Estimates for ideal, clean interfaces

We ran ML-estimated r2SCAN+rVV10 on ScPd₃ (100) grown on osmium (0001) and found that its ideal work of separation is 4.3 J/m^2.

We ran ML-estimated r2SCAN+rVV10 on Pm-3m Cu3Au(110) on Pm-3m LaPd3(110) and found that its ideal work of separation is 2.96 J/m^2.

When VIr₃ (100) grown on HfPdSn (100) is calculated with ML-estimated r2SCAN+rVV10 (remark: this method failed a lab check: work of separation), the ideal work of separation is 4.25 J/m^2.

We ran ML-estimated r2SCAN+rVV10 on barium stannate (110) grown on sodium chloride (100) and found that its ideal work of separation is 0.54 J/m^2.

When SrMg (110) grown on gold (111) is calculated with ML-estimated r2SCAN+rVV10, the ideal work of separation is 2.53 J/m^2.

When cadmium (0001) grown on silicon carbide (111)B (F4̄3m) is calculated with ML-estimated r2SCAN+rVV10 (remark: this method failed a lab check: work of separation), the ideal work of separation is 2.09 J/m^2.

When AlTi₄N₃ (0001) grown on scandium monosilicide (111) is calculated with ML-estimated r2SCAN+rVV10, the ideal work of separation is 3.53 J/m^2.

We ran ML-estimated r2SCAN+rVV10 on AlGaN₂ (010) [wurtzite (10-10)] grown on potassium auride oxide (110) and found that its ideal work of separation is 0.61 J/m^2.

We ran ML-estimated r2SCAN+rVV10 on hexagonal cadmium sulfide (101̄0) grown on barium chloride (001) and found that its ideal work of separation is 0.44 J/m^2.

When I4/mmm WSi2(001) on Pnma BaBr2(101) is calculated with ML-estimated r2SCAN+rVV10 (remark: this method failed a lab check: work of separation), the ideal work of separation is 0.48 J/m^2.

When copper (111) grown on YNiBi (110) is calculated with ML-estimated r2SCAN+rVV10 (remark: this method failed a lab check: work of separation), the ideal work of separation is 2.24 J/m^2.

We ran ML-estimated r2SCAN+rVV10 on NbRh₃ (100) grown on cobalt sulfarsenide (010) (remark: this method failed a lab check: work of separation) and found that its ideal work of separation is 3.2 J/m^2.

We ran ML-estimated r2SCAN+rVV10 on yttrium diboride (101̄1) grown on SrZrN₂ (101̄4) (remark: this method failed a lab check: work of separation) and found that its ideal work of separation is 1.12 J/m^2.

When HfMo₂ (110) grown on Ag₃AsSe₃ (112̄0) is calculated with ML-estimated r2SCAN+rVV10 (remark: this method failed a lab check: work of separation), the ideal work of separation is 3.01 J/m^2.

We ran ML-estimated r2SCAN+rVV10 on P4/mmm FePt(101) on Fm-3m Rb2TeCl6(111) (remark: this method failed a lab check: work of separation) and found that its ideal work of separation is 0.59 J/m^2.

When the tantalum hemicarbide (0001)/CuPd (110) interface is calculated with ML-estimated r2SCAN+rVV10 (remark: this method has passed no lab check, and failed one on pairs that react), the ideal work of separation is 4.95 J/m^2.

When Co₂MnSi (111) grown on molybdenum (111) is calculated with ML-estimated r2SCAN+rVV10, the ideal work of separation is 4.77 J/m^2.

We ran ML-estimated r2SCAN+rVV10 on lithium (110) grown on ZrIr₃ (111) and found that its ideal work of separation is 2.71 J/m^2.

When sodium (100) grown on titanium monoboride (001) is calculated with ML-estimated r2SCAN+rVV10, the ideal work of separation is 1.35 J/m^2.

We ran ML-estimated r2SCAN+rVV10 on C2/m CuAl(10-1) on P-3m1 Sm2O2S(01-11) (remark: this method failed a lab check: work of separation) and found that its ideal work of separation is 1.2 J/m^2.

When Pm-3m TbZn(100) on Imm2 Cu2GeTe3(010) is calculated with ML-estimated r2SCAN+rVV10, the ideal work of separation is 2.25 J/m^2.

When platinum (111) grown on NbIr₃ (111) is calculated with ML-estimated r2SCAN+rVV10, the ideal work of separation is 5.27 J/m^2.

When phosphorus (010) grown on cadmium telluride (100) is calculated with ML-estimated r2SCAN+rVV10, the ideal work of separation is 0.3 J/m^2.

When Pt₂Ge₃ (100) grown on copper selenophosphate (110) is calculated with ML-estimated r2SCAN+rVV10 (remark: this method failed a lab check: work of separation), the ideal work of separation is 1.11 J/m^2.

When Nb₃Au (110) grown on HfMo₂ (100) is calculated with ML-estimated r2SCAN+rVV10, the ideal work of separation is 5.01 J/m^2.

We ran ML-estimated r2SCAN+rVV10 on R-3m RbYS2(0001) on F-43m AlP(110) and found that its ideal work of separation is 0.22 J/m^2.

When Fd-3m Y2Ti2O7(100) on R-3m B(01-12) is calculated with ML-estimated r2SCAN+rVV10, the ideal work of separation is 1.86 J/m^2.

When zirconium ditelluride (0001) grown on strontium disulfide (112) is calculated with ML-estimated r2SCAN+rVV10 (remark: this method failed a lab check: work of separation), the ideal work of separation is 0.39 J/m^2.

When Fd-3m LiZn(110) on P63/mmc Ru(0001) is calculated with ML-estimated r2SCAN+rVV10, the ideal work of separation is 3.62 J/m^2.

When Cmcm TiSi2(010) on Cmcm InPO4(010) is calculated with ML-estimated r2SCAN+rVV10 (remark: this method failed a lab check: work of separation), the ideal work of separation is 2.01 J/m^2.

When YGe (001) grown on Co₂MnGa (110) is calculated with ML-estimated r2SCAN+rVV10, the ideal work of separation is 2.59 J/m^2.

When NbGa₃ (001) grown on zirconium silicon sulfide (001) is calculated with ML-estimated r2SCAN+rVV10, the ideal work of separation is 1.14 J/m^2.